Estimated by a model fitted to DFT

Compound; Method; Remark; Work of separation [J/m²]
cubic Pt(111)/tetragonal LaCuOSe(100) interface; ML-estimated r²SCAN+rVV10; this method failed a lab check: work of separation; 1.64
tetragonal RuO2(101)/tetragonal NbRu(110) interface; ML-estimated r²SCAN+rVV10; -; 4.57
orthorhombic BaPd(010)/tetragonal Nb3Si2(100) interface; ML-estimated r²SCAN+rVV10; -; 1.67
orthorhombic PtGe2(101)/hexagonal NbAu2(10-10) interface; ML-estimated r²SCAN+rVV10; -; 3.41
tetragonal Cu2HgGeS4(110)/monoclinic Cu2SnS3(010) interface; ML-estimated r²SCAN+rVV10; -; 1.39
W(111) [Pm-3n]/cubic YZn(100) interface; ML-estimated r²SCAN+rVV10; -; 4.14
hexagonal Zr2InN(0001)/monoclinic Hf2Te(100) interface; ML-estimated r²SCAN+rVV10; -; 2.48
cubic DyH2(111)/rhombohedral Ti8C5(01-12) interface; ML-estimated r²SCAN+rVV10; -; 2.09
orthorhombic Hf3AlN(010)/cubic YH2(110) interface; ML-estimated r²SCAN+rVV10; -; 1.98
cubic CoSi2(110)/orthorhombic TaB(010) interface; ML-estimated r²SCAN+rVV10; -; 4.67
cubic Pd3Sn(111)/orthorhombic LaBO3(011) interface; ML-estimated r²SCAN+rVV10; this method failed a lab check: work of separation; 0.75
Pnnm CaBr2(010) on P42/mnm MgH2(110); ML-estimated r²SCAN+rVV10; -; 0.63
orthorhombic Zr3AlN(010)/cubic MgPd(100) interface; ML-estimated r²SCAN+rVV10; -; 4.22
CoAl(110) deposited on M′-fergusonite-structured YTaO4(−111); ML-estimated r²SCAN+rVV10; this method failed a lab check: a work of adhesion's change between two substrates; 0.85
Fm-3m NdTe(100) on Fm-3m LaSb(100); ML-estimated r²SCAN+rVV10; -; 1.41
cubic ZnAl2O4(100)/monoclinic Ba2ZnO3(001) interface; ML-estimated r²SCAN+rVV10; -; 2.41
I4/mcm Pt3Ge(112) on Pm-3m NbIr3(100); ML-estimated r²SCAN+rVV10; -; 4.53
cubic PaAs(100)/orthorhombic YGe3(001) interface; ML-estimated r²SCAN+rVV10; -; 1.56
Ta(110) on HfSi(111) (FeB structure); ML-estimated r²SCAN+rVV10; this method has passed no lab check, and failed one on pairs that react; 3.74
orthorhombic Hf3AlN(010)/tetragonal HgCdTe2(100) [zincblende (110)] interface; ML-estimated r²SCAN+rVV10; this method failed a lab check: work of separation; 2.49
monoclinic MoO2(010)/cubic Pd3Sn(100) interface; ML-estimated r²SCAN+rVV10; -; 1.35
cubic PdGa(100)/cubic Co2MnGe(111) interface; ML-estimated r²SCAN+rVV10; -; 3.5
P6/mmm TiB2(10-12) on Pm-3n V3Sb(100); ML-estimated r²SCAN+rVV10; -; 4.21
cubic NbRh3(110)/orthorhombic NiB(111) interface; ML-estimated r²SCAN+rVV10; -; 4.14
TiSi2(001) [Fddd]/tetragonal MoSi2(101) interface; ML-estimated r²SCAN+rVV10; -; 3.25
tetragonal TiGa3(112)/hexagonal MoP(0001) interface; ML-estimated r²SCAN+rVV10; -; 4.32
R-3m Bi(01-12) on Cmce Ga(111); ML-estimated r²SCAN+rVV10; -; 0.99
hexagonal ZrB2(10-11)/cubic YPt2(110) interface; ML-estimated r²SCAN+rVV10; -; 3.28
R32 Ni3S2(10-11) on Pm-3m TmTl(110); ML-estimated r²SCAN+rVV10; -; 2.1
Fe(110) deposited on X2 oxyorthosilicate-structured Y2SiO5(001); ML-estimated r²SCAN+rVV10; this method failed a lab check: a work of adhesion's change between two substrates; 1.11
cubic CoAl(100)/tetragonal RuO2(110) interface; ML-estimated r²SCAN+rVV10; -; 3.71
P63/mmc Pt2Si3(0001) on Fm-3m ErAs(100); ML-estimated r²SCAN+rVV10; -; 1.66